Neural-network predictions for possibly hypothetical materials.

rhombohedral NaMg$_2$AlS$_4$ (R3, #146) by ML-DFT-HSE06 → electronic permittivity 3.60
tetragonal Si$_2$SnO$_6$ (P4$_2$/mnm, #136) by ML-HSE06, on the structure from r2SCAN → electronic permittivity in HSE06 3.46
CsCaLa2Th4TlO14 (Cmcm) by ML-DFT-HSE06 → electronic permittivity 3.78
orthorhombic Rb$_5$Zr$_2$S$_4$Cl$_9$ (Cmc2$_1$, #36) by ML-r2SCAN and r2SCAN+rVV10 → electronic permittivity 3.14
monoclinic Mg$_4$Zn$_3$S$_7$ (Cc, #9) by ML-r2SCANh → electronic permittivity 4.28
Al5In8GeSbAs12 (P1) by ML-r2SCANh → electronic permittivity 10.5
monoclinic K2HWO4·6H2O (Cc, no. 9) by ML-DFT-HSE06 → electronic permittivity 2.43
rhombohedral BaNi$_4$O$_8$ (R-3m, #166) by ML-HSE06, on the structure from r2SCAN+U → electronic permittivity 5.58
monoclinic ZrHfS$_6$ (Pm, #6) by ML-DFT-r2SCAN → electronic permittivity by r2SCAN 6.95
AuZn2GaSe4 (I-42m) by ML-DFT-r2SCAN → electronic permittivity by r2SCAN 8.2
tetragonal VB$_2$PO$_6$ (I422, #97) by ML-PBEsol+U → electronic permittivity 3.35
triclinic MgAlTe$_2$PO$_5$ (P-1, #2) by ML-DFT-r2SCAN → electronic permittivity 4.42
cubic Fr$_2$KCrF$_6$ (Fm-3m, #225) by ML-HSE06, on the structure from r2SCAN+U → electronic permittivity 2.33
rhombohedral Cu$_4$Co$_3$AlO$_8$ (R-3m, #166) by ML-DFT-r2SCAN → electronic permittivity 8.00
Ca3Zn2As2Se2 (Pnnm) by ML-DFT-r2SCAN → electronic permittivity by r2SCAN 7.69
Rb2AgAsS4 (P-1) by ML-DFT-HSE06 → electronic permittivity 4.02
BaIn2TeSe5 (P-3) by ML-r2SCAN+rVV10 and PBEsol+U → electronic permittivity 8.8
monoclinic In$_3$ScCl$_6$ (P2$_1$/c, #14) by ML-DFT-r2SCAN → electronic permittivity 4.30
CoSiO3 (R-3m) by ML-DFT-HSE06 → electronic permittivity 3.26
rhombohedral LiSbO$_3$ (R3c, #161) by ML-DFT-r2SCAN → electronic permittivity 3.92
MgGa2Hg3Te4S3 (I4/mmm) by ML-DFT-r2SCAN → electronic permittivity by r2SCAN 9.1
rhombohedral SrCa$_2$V$_2$S$_8$ (R-3, #148) by ML-DFT-r2SCAN → electronic permittivity 6.31
cubic Rb$_2$NaInI$_6$ (Fm-3m, #225) by ML-DFT-HSE06 → electronic permittivity 3.71
monoclinic BiCaS$_2$I (C2/m, #12) by ML-DFT-HSE06 → electronic permittivity 6.16
rhombohedral Ca$_6$P$_3$N (R-3, #148) by ML-DFT-r2SCAN → electronic permittivity by r2SCAN 5.84
monoclinic MgMnF$_4$ (P2/c, #13) by ML-r2SCAN+U+rVV10 and HSE06 → electronic permittivity 2.12
orthorhombic Se$_4$K$_4$CuN$_4$O$_6$ (Pmna, #53) by ML-DFT-HSE06 → electronic permittivity 2.82
tetragonal Sr$_3$SnS$_4$ (I4/mmm, #139) by ML-DFT-r2SCAN → electronic permittivity by r2SCAN 7.32
tetragonal Ag$_2$CaTiO$_4$ (I-4, #82) by ML-DFT-r2SCAN → electronic permittivity 4.19
monoclinic MnS$_2$O$_5$ (C2/c, #15) by ML-r2SCAN+U and HSE06 → electronic permittivity 2.86
AlAsO4 (P42/mmc) by ML-DFT-r2SCAN → electronic permittivity by r2SCAN 3.43
monoclinic BeGe$_3$S$_4$ (Pm, #6) by ML-DFT-r2SCAN → electronic permittivity by r2SCAN 9.9